Neural-network predictions for known or invented materials (not first-principles results):

Task: estimate the ML-r²SCAN+rVV10 result for the NaF(001) (rock salt structure)–CuPd(110) interface (remark: this method failed a lab check).
Answer: work of separation 0.46 J/m²

Q: What does ML-DFT-r2SCAN give for BaAu2ZnGa [I-4m2]?
A: The shear modulus is 13.6 GPa.

Q: What does ML-r²SCAN+rVV10 give for HgCd4Te5 [I-4m2]?
A: The estimated band gap is 0.71 eV.

Task: estimate the ML-r²SCAN+rVV10 result for glassy Si0.4As0.22Se0.38 (remark: a learned potential made the glass).
Answer: Young's modulus 29.2 GPa

Q: What does ML-DFT-r2SCAN give for the (0001) surface of KLa2AuO4 [P-3m1]?
A: The surface energy is 0.65 J/m2.

Task: estimate the ML model of the study of adsorption in HSE06+D4 (starting from r²SCAN's structures) result for the (111) surface of Mg3Rh20Si6 [Fm-3m].
Answer: adsorption energy of H by HSE06+D4 -0.90 eV

Task: estimate the ML-r²SCAN+U+rVV10 result for TiTaO4 [I4_1md, no. 109].
Answer: estimated band gap 1.28 eV

Q: What does ML-r²SCAN+rVV10 give for glassy Sn0.1Ge0.11Sb0.05Se0.74 (remark: a learned potential made the glass)?
A: The formation energy is -0.15 eV/atom.

Q: What does ML-DFT-r2SCAN give for W in dilute solid solution in elemental ruthenium [P6_3/mmc, no. 194]?
A: The heat of solution from its element is -0.19 eV.

Task: estimate the ML-DFT-r2SCAN result for Ba3Zr6Sc2Ga6Co3 [Cmcm, no. 63].
Answer: plasma frequency 1.83 eV

Task: estimate the ML-DFT-r2SCAN result for the tin(IV) oxide(11-20) surface [P6_3/mmc, no. 194].
Answer: surface energy 1.11 J/m2

Task: estimate the ML-DFT-r2SCAN result for the SrTa2O4(110) surface [Cmcm, no. 63].
Answer: surface energy 1.06 J/m2

Task: estimate the ML-DFT-r2SCAN result for the Ga8Nb7SbO32(010) surface [Cm, no. 8].
Answer: surface energy 1.12 J/m2

Task: estimate the ML-r²SCAN with HSE06's shift result for glassy Hf0.43B0.32P0.25O1.96 (remark: a learned potential made the glass; this method failed a lab check).
Answer: estimated Tauc gap 6.17 eV

Task: estimate the ML-r²SCAN with HSE06 band edges result for the Ag_Mg defect in MgAl2C2 [P-3m1, no. 164] (at the chemical potential limit most favorable to the defect) (remark: further charges may be stable).
Answer: formation energy with Fermi level in mid gap 2.34 eV

Q: What does ML-r²SCAN+rVV10 give for Cs2PtCl6(111) on In2Si2O7(010) (remark: this method failed a lab check)?
A: The work of separation is 0.43 J/m².

Task: estimate the ML-DFT-r2SCAN result for Ti in dilute solid solution in fcc aluminium.
Answer: heat of solution from its element -1.15 eV

Q: What does ML-DFT-r2SCAN give for Ta6GeW2Se3 [P-3m1, no. 164]?
A: The estimated band gap is 0.00 eV.

Q: What does an ML model of a dielectric-dependent hybrid with spin–orbit coupling give for the interface of β-AlxIn1−xGaO3 (x = 0.5) with β-Ga2O3, (010) orientation, at the in-plane lattice constant of β-Ga2O3 (remark: this method failed a lab check)?
A: The electron barrier from the first layer into the second is 0.11 eV.

Task: estimate the ML-DFT-r2SCAN result for glassy Sb0.61Te0.33Se0.06 (remark: a learned potential made the glass).
Answer: static dielectric constant 41.8

Task: estimate the ML-DFT-r2SCAN result for the AlTi2AsS8(101) surface [C222, no. 21].
Answer: ionization potential 6.02 eV

Q: What does ML-DFT-r2SCAN give for PdZn [Immm, no. 71] (remark: without LO-TO splitting)?
A: The highest zone-center phonon is 208 cm-1.

Q: What does ML-DFT-r2SCAN give for the Ga6RhPt(102) surface [P4/mmm, no. 123]?
A: The work function is 4.42 eV.

Task: estimate the ML-r²SCAN+rVV10 with HSE06 band edges result for Pt(110)/CaCd2Sb2(0001) (remark: this method failed a lab check).
Answer: electron barrier 0.40 eV

Q: What does ML-r²SCAN+rVV10 give for amorphous Ta43Al34Hf13Si10 oxide (remark: a learned potential made the glass)?
A: The density is 6.17 g/cm³.

Task: estimate the ML-DFT-HSE06 result for the RbAmW2O8(11-3) surface [C2/c, no. 15] (from the bulk band edges).
Answer: ionization potential 6.87 eV

Q: What does ML-DFT-r2SCAN give for YSiNO2 [R-3m, no. 166]?
A: The hole mass is 1.24 m_e.

Q: What does ML-DFT-r2SCAN give for KCoGa5 [Cmcm, no. 63]?
A: The bulk modulus is 50.8 GPa.

Task: estimate the ML-r²SCAN+rVV10 result for amorphous Si55B39Ge6 oxide (remark: a learned potential made the glass).
Answer: density 2.16 g/cm³

Task: estimate the ML-r²SCAN with HSE06 band edges result for the GaN(10-10)–YAs interface (remark: this method failed a lab check).
Answer: electron barrier 1.06 eV

Q: What does ML-DD-RSH-CAM give for the O_i defect in BaNiAs2P2PdO12 [Pc, no. 7] (remark: further charges may be stable)?
A: The transition level above valence band (+1/0) is 2.04 eV.

Task: estimate the ML-DFT-r2SCAN result for the (311) surface of Sc2WRu5B2 [P4/mbm].
Answer: work function 4.20 eV